# Estimates from a network trained on simulations for known or invented materials (not calculations)

junction between strontium titanate and KTa₀.₇₅Nb₀.₂₅O₃ on a (001) NdGaO₃ substrate by an ML model of a dielectric-dependent hybrid with spin–orbit coupling (remark: this method failed a lab check) => valence band offset ΔEv (positive if lower in KTa₀.₇₅Nb₀.₂₅O₃) 0.4 eV
junction between β-Al₀.₅In₀.₂₅Ga₁.₂₅O₃ and β-AlGaO₃ on a (2̄01) β-Al₀.₅Ga₁.₅O₃ substrate by an ML model of a dielectric-dependent hybrid with spin–orbit coupling (remark: this method failed a lab check) => valence band offset ΔEv (positive if lower in β-AlGaO₃) 0.4 eV
junction between barium zirconate and Ca₀.₅Pb₀.₅Zr₀.₅Hf₀.₅O₃ on a (001) BaSnO₃ substrate by an ML model of a dielectric-dependent hybrid with spin–orbit coupling (remark: this method failed a lab check) => valence band offset ΔEv (positive if lower in Ca₀.₅Pb₀.₅Zr₀.₅Hf₀.₅O₃) -1.3 eV
junction between β-Al₀.₅In₀.₂₅Ga₁.₂₅O₃ and β-(Al₀.₂₅Ga₀.₇₅)₂O₃ on a (010) β-Al₁.₅In₀.₂₅Ga₀.₂₅O₃ substrate by an ML model of a dielectric-dependent hybrid with spin–orbit coupling (remark: this method failed a lab check) => valence band offset ΔEv (positive if lower in β-Al₀.₅Ga₁.₅O₃) 0.1 eV
junction between β-Al₀.₅In₀.₅GaO₃ and β-(In₀.₁₂₅Ga₀.₈₇₅)₂O₃ on a (001) β-Ga₂O₃ substrate by an ML model of a dielectric-dependent hybrid with spin–orbit coupling (remark: this method failed a lab check) => valence band offset ΔEv (positive if lower in β-In₀.₂₅Ga₁.₇₅O₃) 0.2 eV
La0.5Y0.5InO3/BaSnO3 on PbHf0.75Ti0.25O3(001) by an ML model of a dielectric-dependent hybrid with spin–orbit coupling (remark: this method failed a lab check) => valence band offset ΔEv (positive if lower in BaSnO₃) 0.7 eV
junction between β-(Al₀.₂₅Ga₀.₇₅)₂O₃ and β-AlIn₀.₅Ga₀.₅O₃ on a (2̄01) β-Al₀.₅Ga₁.₅O₃ substrate by an ML model of a dielectric-dependent hybrid with spin–orbit coupling (remark: this method failed a lab check) => valence band offset ΔEv (positive if lower in β-AlIn₀.₅Ga₀.₅O₃) -0.3 eV
junction between β-Al₁.₂₅In₀.₂₅Ga₀.₅O₃ and β-Al₀.₅In₀.₂₅Ga₁.₂₅O₃ on a (2̄01) β-Al₀.₅Ga₁.₅O₃ substrate by an ML model of a dielectric-dependent hybrid with spin–orbit coupling (remark: this method failed a lab check) => valence band offset ΔEv (positive if lower in β-Al₀.₅In₀.₂₅Ga₁.₂₅O₃) -0.3 eV